{"compound": "MgCdGe2P4", "space_group": "Pbcn", "system": "Rh on Ge's site", "method": "ML-r²SCAN, against HSE06's band edges", "deepest defect energy level (above the VBM or below the CBM, whichever is closer) [eV]": 0.79}
{"compound": "Mg3V2O8", "space_group": "Cmce", "system": "substitutional phosphorus on the oxygen site", "method": "ML-r²SCAN, against HSE06's band edges", "deepest defect energy level (above the VBM or below the CBM, whichever is closer) [eV]": 2.11}
{"compound": "Mg2ZnO3", "space_group": "Cmc21", "system": "hydrogen at an interstitial site", "method": "ML-r²SCAN, against HSE06's band edges", "deepest defect energy level (above the VBM or below the CBM, whichever is closer) [eV]": 0.57}
{"compound": "AgMg2GaTe4", "space_group": "I-42m", "system": "substitutional vanadium on the tellurium site", "method": "ML-r²SCAN+rVV10, against HSE06's band edges", "deepest defect energy level (above the VBM or below the CBM, whichever is closer) [eV]": 0.88}
{"compound": "Zr3SiO8", "space_group": "P-43m", "system": "interstitial K", "method": "ML-r²SCAN, against HSE06's band edges", "deepest defect energy level (above the VBM or below the CBM, whichever is closer) [eV]": 0.99}
{"compound": "ordered In0.875Ga0.125P", "space_group": "F-43m", "system": "aluminum at an interstitial site", "method": "ML-r²SCAN+rVV10, against HSE06's band edges", "deepest defect energy level (above the VBM or below the CBM, whichever is closer) [eV]": 0.416}
{"compound": "CaAs2O6", "space_group": "P-31m", "system": "substitutional sodium on the calcium site", "method": "ML-r²SCAN, against HSE06's band edges", "deepest defect energy level (above the VBM or below the CBM, whichever is closer) [eV]": 1.31}
{"compound": "Sb3AsS6", "space_group": "Pmc21", "system": "Ge on As's site", "method": "ML-r²SCAN+rVV10, against HSE06's band edges", "deepest defect energy level (above the VBM or below the CBM, whichever is closer) [eV]": 0.61}